TiRbIO6 (P312) by ML-r2SCAN meta-GGA -> estimated E_g^dir (with SOC) 2.58 eV
PbAg2GeS4 (Ama2) by ML-r2SCAN+rVV10 -> estimated E_g^dir (with SOC) 1.31 eV
Bi4Mg8Sr2RbP3 (P-1) by ML-HSE06 hybrid DFT -> estimated E_g^dir (with SOC) 0.84 eV
MgYbK2P2 (P-4m2) by ML-r2SCAN+rVV10 -> estimated E_g^dir (with SOC) 0.10 eV
Zr5Te3H5Se2I2Br3 (R3m) by ML-HSE06 hybrid DFT -> estimated E_g^dir (with SOC) 1.63 eV
MoAl2O6 (P-31m) by ML-r2SCAN meta-GGA -> estimated E_g^dir (with SOC) 2.07 eV
Fr2GeTeO6 (R3) by ML-HSE06 hybrid DFT -> estimated E_g^dir (with SOC) 4.18 eV
Li2RbSbO4 (I-42m) by ML-HSE06 hybrid DFT -> estimated E_g^dir (with SOC) 4.93 eV